Al0.25Ga0.75As0.9375P0.0625/AlAsSb (Sb fraction 0.125) grown on In0.205Ga0.795As(001) by ML-HSE06 with spin–orbit coupling (remark: this method failed a lab check) → ΔEv (Al0.25Ga0.75As0.9375P0.0625 relative to AlAs0.875Sb0.125) 0.25 eV
InAlP (In fraction 0.6875)/Ge grown on InAs(001) by ML-HSE06 with spin–orbit coupling (remark: this method failed a lab check) → ΔEv (In0.6875Al0.3125P relative to Ge) -1.01 eV
Ge/Zn0.6875Cd0.3125S0.375Se0.625 on Si(001) by ML-HSE06 with spin–orbit coupling (remark: this method failed a lab check) → ΔEv (Ge relative to Zn0.6875Cd0.3125S0.375Se0.625) 1.61 eV
ZnCdSe (Zn fraction 0.1875)/In0.375Al0.3125Ga0.3125P grown on GaAs(110) by ML-HSE06 with spin–orbit coupling (remark: this method failed a lab check) → ΔEv (Zn0.1875Cd0.8125Se relative to In0.375Al0.3125Ga0.3125P) 0.00 eV
GaAsP (P fraction 0.3125)/MgSSe (Se fraction 0.0625) grown on GaAs(001) by ML-HSE06 with spin–orbit coupling (remark: this method failed a lab check) → ΔEv (GaAs0.6875P0.3125 relative to MgS0.9375Se0.0625) 2.35 eV
Cd0.25Mg0.75S0.1875Se0.8125/InGaAs (In fraction 0.3125) grown on In0.375Al0.625As(001) by ML-HSE06 with spin–orbit coupling (remark: this method failed a lab check) → ΔEv (Cd0.25Mg0.75S0.1875Se0.8125 relative to In0.3125Ga0.6875As) -1.59 eV
InAs/In0.875Al0.125As0.5625P0.4375 grown on In0.5625Al0.4375As(110) by ML-HSE06 with spin–orbit coupling (remark: this method failed a lab check) → ΔEv (InAs relative to In0.875Al0.125As0.5625P0.4375) 0.37 eV
ZnCdSe (Zn fraction 0.4375)/InAlAs (In fraction 0.5625) grown on InP(001) by ML-HSE06 with spin–orbit coupling (remark: this method failed a lab check) → ΔEv (Zn0.4375Cd0.5625Se relative to In0.5625Al0.4375As) -0.63 eV
AlGaSb (Al fraction 0.75)/InAlSb (In fraction 0.25) grown on GaAs0.625Sb0.375(001) by ML-HSE06 with spin–orbit coupling (remark: this method failed a lab check) → ΔEv (Al0.75Ga0.25Sb relative to In0.25Al0.75Sb) -0.08 eV
In0.4375Ga0.5625As/CdSe on AlAs(110) by ML-HSE06 with spin–orbit coupling (remark: this method failed a lab check) → ΔEv (In0.4375Ga0.5625As relative to CdSe) 0.70 eV
Ge0.875Sn0.125/Si0.3125Ge0.6875 on Si0.25Ge0.75(001) by ML-HSE06 with spin–orbit coupling (remark: this method failed a lab check) → ΔEv (Ge0.875Sn0.125 relative to Si0.3125Ge0.6875) 0.56 eV
In0.75Al0.25As/Sn on InAs(001) by ML-HSE06 with spin–orbit coupling (remark: this method failed a lab check) → ΔEv (In0.75Al0.25As relative to Sn) -0.50 eV
In0.25Ga0.75As0.125Sb0.875/Al0.3125Ga0.6875Sb on InP(001) by ML-HSE06 with spin–orbit coupling (remark: this method failed a lab check) → ΔEv (In0.25Ga0.75As0.125Sb0.875 relative to Al0.3125Ga0.6875Sb) 0.14 eV
InGaAs (In fraction 0.4375)/GaAsSb (Sb fraction 0.25) grown on Si(001) by ML-HSE06 with spin–orbit coupling (remark: this method failed a lab check) → ΔEv (In0.4375Ga0.5625As relative to GaAs0.75Sb0.25) -0.23 eV
SiGe (Ge fraction 0.34375)/SiGe (Ge fraction 0.8125) grown on In0.25Al0.75As(001) by ML-HSE06 with spin–orbit coupling (remark: this method failed a lab check) → ΔEv (Si0.65625Ge0.34375 relative to Si0.1875Ge0.8125) -0.25 eV
GaAsSb (Sb fraction 0.5)/InAlSb (In fraction 0.1875) grown on AlSb(001) by ML-HSE06 with spin–orbit coupling (remark: this method failed a lab check) → ΔEv (GaAs0.5Sb0.5 relative to In0.1875Al0.8125Sb) 0.26 eV
GaAs0.0625P0.9375/Si0.9375Sn0.0625 on GaAs(001) by ML-HSE06 with spin–orbit coupling (remark: this method failed a lab check) → ΔEv (GaAs0.0625P0.9375 relative to Si0.9375Sn0.0625) -0.21 eV
In0.5625Ga0.4375P/Al0.375Ga0.625As0.4375P0.5625 on GaP(001) by ML-HSE06 with spin–orbit coupling (remark: this method failed a lab check) → ΔEv (In0.5625Ga0.4375P relative to Al0.375Ga0.625As0.4375P0.5625) 0.10 eV
Si0.09375Ge0.90625/In0.375Al0.3125Ga0.3125As on Al0.1875Ga0.8125Sb(110) by ML-HSE06 with spin–orbit coupling (remark: this method failed a lab check) → ΔEv (Si0.09375Ge0.90625 relative to In0.375Al0.3125Ga0.3125As) 0.66 eV
In0.1875Al0.125Ga0.6875As0.875Sb0.125/InGaP (In fraction 0.1875) grown on InAs(001) by ML-HSE06 with spin–orbit coupling (remark: this method failed a lab check) → ΔEv (In0.1875Al0.125Ga0.6875As0.875Sb0.125 relative to In0.1875Ga0.8125P) 0.19 eV
CdMgS (Cd fraction 0.0625)/AlAsSb (Sb fraction 0.5) grown on InP(001) by ML-HSE06 with spin–orbit coupling (remark: this method failed a lab check) → ΔEv (Cd0.0625Mg0.9375S relative to AlAs0.5Sb0.5) -2.26 eV
In0.375Ga0.625As0.125Sb0.875/In0.375Al0.4375Ga0.1875Sb grown on InAs(001) by ML-HSE06 with spin–orbit coupling (remark: this method failed a lab check) → ΔEv (In0.375Ga0.625As0.125Sb0.875 relative to In0.375Al0.4375Ga0.1875Sb) 0.10 eV
InAlAs (In fraction 0.25)/HgZnSe (Hg fraction 0.0625) grown on GaP(001) by ML-HSE06 with spin–orbit coupling (remark: this method failed a lab check) → ΔEv (In0.25Al0.75As relative to Hg0.0625Zn0.9375Se) 0.59 eV
InAlSb (In fraction 0.625)/InAlSb (In fraction 0.5625) grown on InP(001) by ML-HSE06 with spin–orbit coupling (remark: this method failed a lab check) → ΔEv (In0.625Al0.375Sb relative to In0.5625Al0.4375Sb) 0.07 eV
In0.1875Ga0.8125P/In0.5625Al0.4375P on InP0.5625Sb0.4375(001) by ML-HSE06 with spin–orbit coupling (remark: this method failed a lab check) → ΔEv (In0.1875Ga0.8125P relative to In0.5625Al0.4375P) 0.39 eV
AlGaAs (Al fraction 0.125)/GaAsP (P fraction 0.1875) grown on GaAs(001) by ML-HSE06 with spin–orbit coupling (remark: this method failed a lab check) → ΔEv (Al0.125Ga0.875As relative to GaAs0.8125P0.1875) -0.01 eV
Zn0.375Cd0.625Se/In0.4375Al0.375Ga0.1875As0.75Sb0.25 on AlAs0.25Sb0.75(110) by ML-HSE06 with spin–orbit coupling (remark: this method failed a lab check) → ΔEv (Zn0.375Cd0.625Se relative to In0.4375Al0.375Ga0.1875As0.75Sb0.25) -0.97 eV
SiGe (Ge fraction 0.625)/GaAsP (P fraction 0.625) grown on Si(001) by ML-HSE06 with spin–orbit coupling (remark: this method failed a lab check) → ΔEv (Si0.375Ge0.625 relative to GaAs0.375P0.625) 0.53 eV
Si/Si0.6875Ge0.28125Sn0.03125 grown on Si0.75Ge0.25(110) by ML-HSE06 with spin–orbit coupling (remark: this method failed a lab check) → ΔEv (Si relative to Si0.6875Ge0.28125Sn0.03125) -0.31 eV
In0.6875Al0.3125As0.625P0.375/InP grown on AlAs0.6875Sb0.3125(110) by ML-HSE06 with spin–orbit coupling (remark: this method failed a lab check) → ΔEv (In0.6875Al0.3125As0.625P0.375 relative to InP) 0.15 eV
InGaSb (In fraction 0.3125)/In0.8125Al0.1875As0.125P0.875 grown on In0.125Al0.875Sb(001) by ML-HSE06 with spin–orbit coupling (remark: this method failed a lab check) → ΔEv (In0.3125Ga0.6875Sb relative to In0.8125Al0.1875As0.125P0.875) 0.73 eV
Al0.6875Ga0.3125As0.375P0.625/GaAsSb (Sb fraction 0.375) grown on In0.5625Al0.4375P(001) by ML-HSE06 with spin–orbit coupling (remark: this method failed a lab check) → ΔEv (Al0.6875Ga0.3125As0.375P0.625 relative to GaAs0.625Sb0.375) -1.04 eV